BaAgF6 (P-1) by ML-r2SCAN => C66 23 GPa
Co2Mn3Pt4 (No. 12) by ML-r2SCAN => C66 115 GPa
ErIrRh (Pnma) by ML-r2SCAN => C66 75 GPa
Ni6Te2Zn (No. 107) by ML-r2SCAN => C66 61 GPa
Co8Mn (No. 87) by ML-r2SCAN => C66 62 GPa
TlIn2F6 (P-1) by ML-r2SCAN => C66 18 GPa
Bi2GeO7Si (No. 4) by ML-r2SCAN => C66 44 GPa
Sr3MgIrO6 (C2/c) by ML-r2SCAN => C66 57 GPa
Ba6PdTe5 (No. 12) by ML-r2SCAN+rVV10 => C66 19 GPa
CdZnS2 (P-4m2) by ML-r2SCAN => C66 17 GPa
Ba4Pd2Sr (No. 46) by ML-r2SCAN => C66 7 GPa
LaNb(PO4)2(SO4) (Cc) by ML-r2SCAN => C66 27 GPa
AlGaNb2 (No. 11) by ML-r2SCAN => C66 101 GPa
BaGaZn (No. 12) by ML-r2SCAN => C66 16 GPa
Fe6Mg2CN (C2/m) by ML-r2SCAN => C66 70 GPa
AlCuGaPd8 (No. 42) by ML-r2SCAN => C66 68 GPa
MgNY3 (No. 8) by ML-r2SCAN => C66 36 GPa
C4Mo3Ti (No. 6) by ML-r2SCAN => C66 216 GPa
Al3NiTi8 (No. 123) by ML-r2SCAN => C66 67 GPa
GaSb2Se5 (No. 140) by ML-r2SCAN => C66 18 GPa
InSi2Ta5 (No. 140) by ML-r2SCAN => C66 118 GPa
Sr7Al2Pd19Rh12 (P1) by ML-r2SCAN => C66 45 GPa
FI2La2N (No. 119) by ML-r2SCAN => C66 31 GPa
C16H30N4O2Ru2 (No. 2) by ML-r2SCAN+rVV10 => C66 7 GPa
AlF4Ho (No. 65) by ML-r2SCAN => C66 20 GPa
Ge3Sr3Zn2 (No. 63) by ML-r2SCAN => C66 40 GPa
O8SSeZn10 (No. 2) by ML-r2SCAN => C66 34 GPa
Ca3N3Ru4 (No. 38) by ML-r2SCAN => C66 45 GPa
La2NiPt4Si3 (No. 115) by ML-r2SCAN => C66 15 GPa
C20H28CoCs2O26 (P-1) by ML-r2SCAN+U+rVV10 => C66 11 GPa
CoNi5Rh2 (No. 69) by ML-r2SCAN => C66 136 GPa
AlBa2BiS5 (No. 35) by ML-r2SCAN+rVV10 => C66 23 GPa